Compound	Space group	Theory	Remark	r²SCAN energy gap with spin-orbit interaction [eV]
CaAg2F8	Pa-3	ML-r2SCAN + SOC	-	2.06
BaBeIn2O5	R-3c	ML-r2SCAN + SOC	-	2.28
rhombohedral Rb6HfMg4Si3Se15	R3	ML-r2SCAN + SOC	-	2.33
Ca4OF6	P63mc	ML-r2SCAN + SOC	-	5.65
ZnGa2Ag2Hg3S8	C2/c	ML-r2SCAN + SOC	-	0.82
CsKGa2Br8	R-3	ML-r2SCAN + SOC	-	4.14
triclinic Dy5ZnGa2ReO14	P-1	ML-r2SCAN + SOC	4f levels left out	0.65
monoclinic Ca3La3LuGe2O13	P2	ML-r2SCAN + SOC	-	4.55